Output of a DFT surrogate for materials that may not exist

We ran ML-r2SCAN meta-GGA on Dy2Nb4O14Ra2Te in C2/c, No. 15 and found that its formation energy is -3.13 eV/atom.
We ran ML-r2SCAN meta-GGA on NbO6ScSi in P4_2nm, No. 102 and found that its formation energy is -3.11 eV/atom.
When the In0.1875Ga0.8125As0.0625Sb0.9375/GaP0.0625Sb0.9375 heterojunction on a (001) GaSb substrate is calculated with ML-HSE06 + SOC (remark: this method failed a lab check), the valence band offset Ev(In0.1875Ga0.8125As0.0625Sb0.9375) − Ev(GaP0.0625Sb0.9375) is 0.04 eV.
We ran ML-r2SCAN meta-GGA on Co and Ti on each other's sites in TiCoC2 in Cc (charge: 0) and found that its energy cost of swapping two nearby atoms is 2.41 eV.
When CaCd2Sb2(0001) [P-3m1] contacted by molybdenum(100) [Im-3m] is calculated with ML-r2SCAN+rVV10 with HSE06 band edges (remark: this method failed a lab check), the ΦBn is 0.24 eV.
We ran ML-r2SCAN meta-GGA on a largely disordered AlTl/amorphous zirconia gate stack, with 4.5 interfacial O atoms per nm² (remark: a learned potential made the glass; this method failed a lab check) and found that its gate electrode EWF is 3.69 eV.
We ran ML-HSE06 hybrid DFT on Tl2Te2O7 in Imma and found that its predicted band gap is 0.88 eV.
When a-La0.55B0.45O1.5 is calculated with ML-r2SCAN with HSE06's shift (remark: a learned potential made the glass; this method failed a lab check), the predicted optical band gap Eg from the Tauc plot is 5.92 eV.
We ran ML-HSE06 on a learned potential's paths on interstitial Br diffusion in BrLiO4 in I-4, No. 82 (ion charge: 2, path: the easiest) and found that its migration barrier Em is 0.64 eV.
When Ir3PSe6 in P-1, No. 2 is calculated with ML-HSE06 hybrid DFT, the predicted band gap is 1.05 eV.
We ran ML-r2SCAN+rVV10 on a (1 0 3)-oriented surface of As2LaPt2 in P4/nmm, No. 129 and found that its work function Φ is 4.10 eV.
When O7OsRa3 in P4/mbm, No. 127 is calculated with ML-r2SCAN meta-GGA, the clamped-ion dielectric permittivity ε(∞) is 6.43.